amorphous Fe75Zr25 oxynitride with 26% N; ML-r2SCAN+rVV10 (remark: a learned potential made the glass); mass density (ρ) 5.42 g/cm3
amorphous Ni–Fe–B (67 at.% Ni, 18 at.% Fe and 15 at.% B); ML-DFT-r2SCAN (remark: a learned potential made the glass); mass density (ρ) 8.33 g/cm3
amorphous In–Te–Se (56 at.% In, 14 at.% Te and 30 at.% Se); ML-r2SCAN+rVV10 (remark: a learned potential made the glass); mass density (ρ) 6.01 g/cm3
amorphous B21As2Te66Se11; ML-r2SCAN+rVV10 (remark: a learned potential made the glass); mass density (ρ) 4.99 g/cm3
amorphous Ge–Si–As–S (20 at.% Ge, 33 at.% Si, 19 at.% As and 28 at.% S); ML-r2SCAN+rVV10 (remark: a learned potential made the glass); mass density (ρ) 3.33 g/cm3
amorphous lithium silicon magnesium oxide (Si/(Li+Si+Mg) = 0.19, Mg/(Li+Si+Mg) = 0.17); ML-r2SCAN+rVV10 (remark: a learned potential made the glass); mass density (ρ) 2.51 g/cm3
amorphous aluminum barium silicon scandium oxide (Ba/(Al+Ba+Si+Sc) = 0.16, Si/(Al+Ba+Si+Sc) = 0.14, Sc/(Al+Ba+Si+Sc) = 0.09); ML-r2SCAN+rVV10 (remark: a learned potential made the glass); mass density (ρ) 3.48 g/cm3
amorphous zirconium titanium tellurium oxide (Zr0.6Ti0.3Te0.1O2); ML-r2SCAN+rVV10 (remark: a learned potential made the glass); mass density (ρ) 5.08 g/cm3
amorphous Ge–As–Te (24 at.% Ge, 38 at.% As and 38 at.% Te); ML-r2SCAN+rVV10 (remark: a learned potential made the glass); mass density (ρ) 5.19 g/cm3
amorphous silicon boron sodium oxide (B/(Si+B+Na) = 0.32, Na/(Si+B+Na) = 0.11); ML-r2SCAN+rVV10 (remark: a learned potential made the glass); mass density (ρ) 2.15 g/cm3
amorphous Co–Nb–Y (84 at.% Co, 12 at.% Nb and 4 at.% Y); ML-DFT-r2SCAN (remark: a learned potential made the glass); mass density (ρ) 8.60 g/cm3
amorphous Co70B22Ge8; ML-DFT-r2SCAN (remark: a learned potential made the glass); mass density (ρ) 8.29 g/cm3
amorphous tellurium titanium zirconium hafnium oxide (Te0.39Ti0.23Zr0.21Hf0.17O2); ML-r2SCAN+rVV10 (remark: a learned potential made the glass); mass density (ρ) 5.71 g/cm3
amorphous Ge25Te36S16Se23; ML-r2SCAN+rVV10 (remark: a learned potential made the glass); mass density (ρ) 4.51 g/cm3
amorphous Ta69As31 oxide; ML-r2SCAN+rVV10 (remark: a learned potential made the glass); mass density (ρ) 6.45 g/cm3
amorphous silicon yttrium boron oxide (Y/(Si+Y+B) = 0.35, B/(Si+Y+B) = 0.11); ML-r2SCAN+rVV10 (remark: a learned potential made the glass); mass density (ρ) 3.41 g/cm3
amorphous boron lead zirconium indium oxide (Pb/(B+Pb+Zr+In) = 0.28, Zr/(B+Pb+Zr+In) = 0.16, In/(B+Pb+Zr+In) = 0.12); ML-r2SCAN+rVV10 (remark: a learned potential made the glass); mass density (ρ) 5.58 g/cm3
amorphous Si71Ta18Al11 oxide; ML-r2SCAN+rVV10 (remark: a learned potential made the glass); mass density (ρ) 3.23 g/cm3
amorphous tantalum yttrium oxide (Y/(Ta+Y) = 0.04); ML-r2SCAN+rVV10 (remark: a learned potential made the glass); mass density (ρ) 7.44 g/cm3
amorphous hafnium lanthanum zirconium oxide (La/(Hf+La+Zr) = 0.16, Zr/(Hf+La+Zr) = 0.15); ML-r2SCAN+rVV10 (remark: a learned potential made the glass); mass density (ρ) 8.32 g/cm3
amorphous calcium tantalum yttrium oxide (Ta/(Ca+Ta+Y) = 0.37, Y/(Ca+Ta+Y) = 0.09); ML-r2SCAN+rVV10 (remark: a learned potential made the glass); mass density (ρ) 5.50 g/cm3
amorphous Sb–Te–S (37 at.% Sb, 47 at.% Te and 16 at.% S); ML-r2SCAN+rVV10 (remark: a learned potential made the glass); mass density (ρ) 5.48 g/cm3
amorphous hafnium silicon aluminum oxide (Si/(Hf+Si+Al) = 0.34, Al/(Hf+Si+Al) = 0.23); ML-r2SCAN+rVV10 (remark: a learned potential made the glass); mass density (ρ) 5.63 g/cm3
amorphous Ni–W–Ga (55 at.% Ni, 33 at.% W and 12 at.% Ga); ML-DFT-r2SCAN (remark: a learned potential made the glass); mass density (ρ) 13.28 g/cm3